Machine-learning estimates, not calculations

compound; method; remark; ideal work of separation (W_sep) [J/m^2]
I4/mmm Gd2BiO2(001) on I4/mcm CoSn2(110); ML-predicted r²SCAN+rVV10; -; 2.22
TmIn3 (100)/LuMg (111); ML-predicted r²SCAN+rVV10; -; 2.36
R3c BiAlO3(11-20) on F-43m CdSe(110); ML-predicted r²SCAN+rVV10; -; 0.79
yttrium diboride (11-20)/praseodymium oxyiodide (001); ML-predicted r²SCAN+rVV10; this method failed a lab check: work of separation; 0.46
scandium dodecaboride (110)/gold (111); ML-predicted r²SCAN+rVV10; -; 2.71
CoSn (0001)/trinickel boride (010); ML-predicted r²SCAN+rVV10; -; 4.52
Pm-3m PrHg(111) on P6422 TaSi2(10-10); ML-predicted r²SCAN+rVV10; -; 2.71
Pd3S (111)/RbHoS2 (0001); ML-predicted r²SCAN+rVV10; this method failed a lab check: work of separation; 0.47
InGaSb2 (001) [zincblende (100)]/TmNiSb (100); ML-predicted r²SCAN+rVV10; -; 1.81
strontium tungstate (112)/barium chloride (001); ML-predicted r²SCAN+rVV10; -; 0.76
ZrIr3 (110)/KHoS2 (10-14); ML-predicted r²SCAN+rVV10; this method failed a lab check: work of separation; 1.97
titanium monosilicide (001)/bismuth iridate (111); ML-predicted r²SCAN+rVV10; -; 3.27